A fitted model's guesses for known or invented materials (not first-principles results)

Q: What does ML-HSE06 + spin-orbit coupling give for In0.625Al0.375As/In0.875Al0.125As on GaSb(001)?
A: The predicted second layer's gap is 0.463 eV.

Task: estimate the ML-HSE06 + spin-orbit coupling result for the In$_{0.125}$Ga$_{0.875}$As$_{0.6875}$P$_{0.3125}$/InAlP (In content 50%) heterojunction (substrate: In$_{0.125}$Ga$_{0.875}$P(110)).
Answer: predicted second layer's gap 1.67 eV

Task: estimate the ML-HSE06 + spin-orbit coupling result for the AlAsP (P content 12.5%)/InAlAs (In content 43.75%) heterojunction (substrate: GaAs(001)).
Answer: predicted second layer's gap 1.64 eV

Q: What does ML-HSE06 + spin-orbit coupling give for GaSb/AlAs0.4375Sb0.5625 on InP(001)?
A: The predicted second layer's gap is 1.49 eV.

Task: estimate the ML-HSE06 + spin-orbit coupling result for the InAs/In$_{0.6875}$Ga$_{0.3125}$P$_{0.3125}$Sb$_{0.6875}$ heterojunction (substrate: InP(001)).
Answer: predicted second layer's gap 0.348 eV

Task: estimate the ML-HSE06 + spin-orbit coupling result for the HgZnS (Hg content 37.5%)/In$_{0.0625}$Ga$_{0.9375}$P$_{0.6875}$Sb$_{0.3125}$ heterojunction (substrate: Ge(110)).
Answer: predicted second layer's gap 1.41 eV

Q: What does ML-HSE06 + spin-orbit coupling give for Al0.375Ga0.625N/In0.0625Al0.25Ga0.6875N on GaN(0001)?
A: The predicted second layer's gap is 3.46 eV.

Q: What does ML-HSE06 + spin-orbit coupling give for the ZnTe/In$_{0.25}$Al$_{0.75}$As$_{0.875}$P$_{0.125}$ heterojunction (substrate: InP(001))?
A: The predicted second layer's gap is 1.79 eV.

Q: What does ML-HSE06 + spin-orbit coupling give for the ZnCdSe (Zn content 68.75%)/GaAsP (P content 87.5%) heterojunction (substrate: InP(001))?
A: The predicted second layer's gap is 0.87 eV.

Q: What does ML-HSE06 + spin-orbit coupling give for In0.1875Al0.8125As0.875Sb0.125/In0.3125Al0.375Ga0.3125As on InP(001)?
A: The predicted second layer's gap is 1.17 eV.

Q: What does ML-HSE06 + spin-orbit coupling give for the In$_{0.5}$Ga$_{0.5}$As$_{0.9375}$Sb$_{0.0625}$/InAs heterojunction (substrate: GaAs(001))?
A: The predicted second layer's gap is 0.363 eV.

Task: estimate the ML-HSE06 + spin-orbit coupling result for the ZnSeTe (Te content 56.25%)/In$_{0.1875}$Al$_{0.8125}$As$_{0.125}$Sb$_{0.875}$ heterojunction (substrate: In$_{0.3125}$Ga$_{0.6875}$Sb(001)).
Answer: predicted second layer's gap 1.39 eV